Estimates, from a fitted model

For each compound: ML-estimated Debye temperature [K]; ML-estimated volume per atom [Å³ per atom]
sodium barium orthovanadate: 340, 15.33
CaCo₂Mo₉ intermetallic: 377, 15.65
Pt₀.₁Au₀.₉ intermetallic: 167, 16.62
CaSbPt: 243, 22.5
CuRh₂Se₃.₈Te₀.₂ (Fd-3m): 196, 19.36
ErPdSi3: 372, 17.18
Sr2Zn2PF5: 351, 15.62
Co4Li6Se4O15: 411, 11.76